| compound | space group | method | result |
|---|---|---|---|
| Al2Zn3Ba | Cmmm | ML-r²SCAN, quasi-harmonic to first order | r2SCAN-calculated average linear thermal expansivity at room temperature 20 ppm/°C |
| Pd5C3Bi | P-3m1 | ML-r²SCAN, quasi-harmonic to first order | r2SCAN-calculated average linear thermal expansivity at room temperature 11 ppm/°C |
| C18H12MnNO7 | P-1 | ML-r2SCAN meta-GGA | average linear thermal expansivity at room temperature 16 ppm/°C |
| Mo7ReCo6CN2 | R3m | ML-r2SCAN meta-GGA | average linear thermal expansivity at room temperature 7 ppm/°C |
| Ca2PtGe3 | P6/mmm | ML-r²SCAN, quasi-harmonic to first order | r2SCAN-calculated average linear thermal expansivity at room temperature 13 ppm/°C |
| PaBa2Rb3O6 | C2/m | ML-r²SCAN, quasi-harmonic to first order | r2SCAN-calculated average linear thermal expansivity at room temperature 15 ppm/°C |
| Li8CrMoO10 | P2/m | ML-r²SCAN, quasi-harmonic to first order | r2SCAN-calculated average linear thermal expansivity at room temperature 25 ppm/°C |
| Sc6GeS3 | Imm2 | ML-r²SCAN+rVV10 | average linear thermal expansivity at room temperature 11 ppm/°C |
| GaInS3 | Cmc21 | ML-r²SCAN, quasi-harmonic to first order | r2SCAN-calculated average linear thermal expansivity at room temperature 11 ppm/°C |
| Mn2Rh | Cmcm | ML-r²SCAN, quasi-harmonic to first order | r2SCAN-calculated average linear thermal expansivity at room temperature 12 ppm/°C |
| BiBa3Se2 | P213 | ML-r²SCAN, quasi-harmonic to first order | r2SCAN-calculated average linear thermal expansivity at room temperature 16 ppm/°C |
| Bi3O | R32 | ML-r2SCAN meta-GGA | average linear thermal expansivity at room temperature 16 ppm/°C |
| TaCu3 | Fm-3m | ML-r2SCAN meta-GGA | average linear thermal expansivity at room temperature 11 ppm/°C |
| Mn2SrAsP | I4mm | ML-r2SCAN meta-GGA | average linear thermal expansivity at room temperature 15 ppm/°C |
| CaY2HfSe6 | R-3m | ML-r²SCAN, quasi-harmonic to first order | r2SCAN-calculated average linear thermal expansivity at room temperature 11 ppm/°C |
| SnGeTe3 | P-31m | ML-r2SCAN meta-GGA | average linear thermal expansivity at room temperature 14 ppm/°C |